CuAl2(211)/Ag2BaSnSe4(010) interface | ML-r²SCAN+rVV10 (remark: this method failed a lab check) | interfacial work of separation: 1.0 J m⁻²
ZnSiN2(010)/CaMg2As2(0001) interface | ML-r²SCAN+rVV10 (remark: this method failed a lab check) | interfacial work of separation: 1.5 J m⁻²
Pnma BaCl2(001) on Pnma YScO3(110) | ML-r²SCAN+rVV10 (remark: this method failed a lab check) | interfacial work of separation: 1.0 J m⁻²
Pd(100)/Lu2Ti2O7(100) interface | ML-r²SCAN+rVV10 (remark: this method failed a lab check) | interfacial work of separation: 1.1 J m⁻²
CaCN2(01-12)/Si3Ge(112) [diamond structure (110)] interface | ML-r²SCAN+rVV10 (remark: this method failed a lab check) | interfacial work of separation: 1.1 J m⁻²
CaHBr(001)/CaGeN2(101) interface | ML-r²SCAN+rVV10 (remark: this method failed a lab check) | interfacial work of separation: 0.3 J m⁻²
SrTe(100)/hexagonal ZnS(0001)A [4H polytype] interface | ML-r²SCAN+rVV10 (remark: this method failed a lab check) | interfacial work of separation: 0.6 J m⁻²
Pm-3m Cu3Au(111) on F-43m InP(110) | ML-r²SCAN+rVV10 (remark: this method failed a lab check) | interfacial work of separation: 1.6 J m⁻²